Surrogate-model predictions for possibly hypothetical materials (not calculations)

According to ML-r²SCAN with hybrid band edges, the Sc0.6La0.4O1.5–GaN interface (remark: a learned potential made the glass; this method failed a lab check) has an electron barrier of 1.7 eV.
According to ML-r²SCAN+rVV10 with HSE06 band edges, the orthorhombic perovskite-structured LaInO3(100)–Hf(0001) interface has an electron barrier of 0.6 eV.
According to ML-r²SCANh, K4NaMg5Bi2P3 (R-3, #148) (remark: without LO-TO splitting) has a highest zone-center phonon of 348 cm⁻¹.
At the ML-r²SCAN+rVV10 level, Ba2PdSb (Fm-3m) shows an estimated band gap of 0.0 eV.